Approximate values: calculated results with some random noise added.

For a system consisting of Sb in place of As at the interface of Al0.5Ga0.5As on GaAs(001) (0.78×10¹⁴ per cm²), the approximate DFT (r2SCAN) shift of the band offsets (Al0.5Ga0.5As less GaAs) is 0.02 eV.
The approximate HSE06 + SOC prediction for the shift of the electron barrier of substitutional S at Ge site 8, coordinated by 9 Ti, on the amorphous side of the Ti0.62(Si,Ge)0.38/Si0.5Ge0.5 interface (sample 3) is about -0.1 eV.
System: substitutional Se on Ge site 1 (4 Ti, 2 Ge and 1 Si neighbors) in the amorphous Ti0.50(Si,Ge)0.50 contact film on Si0.5Ge0.5 (sample 22); functional: approximate HSE06 + SOC; shift of the electron barrier: about 0.13 eV.
For the electron barrier of I4/mmm Pt2Si(112) on P42/mnm SnO2(100) (remark: this method failed a lab check: a barrier's change between two metals on one substrate), approximate r2SCAN+rVV10 with HSE06 band edges yields about -0.19 eV.
Property: lowest energy found relative to the nearest pair (charge -3, 3.88 Å apart); system: the C-Sc pair (C_O–Sc_Zr) in monoclinic ZrO2 (P2_1/c, no. 14); approximate DFT (r2SCAN) value: -0.38 eV.
For the O-Se pair (O_As–Se_As) in ZB GaAs (remark: the host may rearrange around O_As–Se_As(0)), the approximate DFT (r2SCAN) transition level above valence band (+2/0) is about -0.03 eV.
Modelling the Sr-vacancy pair (Sr_La–v_O) in hexagonal La2O3 (P-3m1, no. 164) with approximate hybrid DFT (HSE06), one finds that the binding energy (positive if they attract) (between neutral defects) is 3.6 eV.
The entry for the MgS/GaP0.3125As0.6875 heterojunction, (110) orientation, at the in-plane lattice constant of GaAs0.6875P0.3125 records the approximate HSE06 + SOC hole barrier from the first layer into the second as about -2.73 eV.
Turning to N in place of As or P at the interface of In0.5Ga0.5As on InP(001) (1.43×10¹⁴ per cm²), the approximate hybrid DFT (HSE06) segregation energy (from the interior of In0.5Ga0.5As) amounts to about -0.1 eV.
In the approximate DFT (r2SCAN) description of the a-Al2O3/crystalline AlOs interface, interfacial oxygen 7 nm⁻² (remark: a learned potential made the glass), the unrelaxed work of separation is about 2.68 J/m².
